Estimates, from a fitted model

# ML-estimated high-frequency dielectric constant; ML-estimated melting point [kelvin]
Lu1 N4 Sc3: 9.0 3083
Ni1 O3 S1: 3.56 1137
Hf1 Mg3 S5: 5.5 1735
CuTi$_{0.5}$Sn$_{1.5}$S$_4$: 10.8 1031
CrCl$_{2.99}$Br$_{0.01}$: 3.93 839
Fe$_{0.74}$Cu$_{0.26}$Cr$_2$S$_4$: 12.1 1502
TbGeO3: 3.77 1952
Ge2Sb2Te4S: 32.2 780
As2 Mn1 O7 Te1: 3.56 1047
Zn$_{0.76}$Fe$_{0.24}$O: 3.93 1855
Br3 Co1 K1: 3.27 743
Bi0.1Nd0.9VO4: 4.07 1857
In$_2$Fe$_{0.6}$Co$_{0.4}$O$_4$: 4.27 1898
Cs3 F7 Hf1: 2.13 1068
Al$_{0.108}$B$_{0.012}$Ga$_{0.38}$In$_{0.5}$P: 9.0 1306
SC6O6: 2.83 358
SrBa2MoN4 (Pbca): 5.5 1644
AlTlS2: 6.0 1148
Y2Te3: 8.9 1798
tetragonal PbZr$_{0.35}$Ti$_{0.65}$O$_3$ (P4mm): 5.8 1431
H2 O6 Pb1 Se2: 3.74 696
Li1 Rb2 Se4 Ta1: 4.03 1003
Ce0.9Hf0.1O2: 5.5 2717
Pb$_{1.83}$Mg$_{0.28}$Nb$_{1.72}$O$_{6.39}$: 5.7 1420
Cd4 H6 Hg1 I3: 4.86 471
Al2 Ge1 O4: 3.31 1547
LiBa4(GaN2)3: 5.7 1413
F6 Se1: 1.92 154
Cd2 Eu1 N2: 10.4 1437
H1 La1 O5 S1: 3.07 1173
CaPbO3: 5.1 1709
Sb1 Se2 Te1 Tl1: 15.4 727